Crystal & Space group & Case & Method & Remark & Result \\
\hline
Cr12Ga2Mg3Se24 & No. 119 & (001) slab & ML-RPBE & - & adsorption energy of N by RPBE 1.2 eV \\
Mg3Ni3Au2B & P-62m & - & ML-r2SCAN & - & bulk modulus 123 GPa \\
CoCr2O4(100) (Fd-3m) on top of BaNiF6(10-10) (R-3m) & - & - & ML-r²SCAN+rVV10 & this method failed a lab check & work of separation 1.7 J/m² \\
In3Te4Br & No. 151 & - & ML-r²SCAN+rVV10 & - & shear modulus 10 GPa \\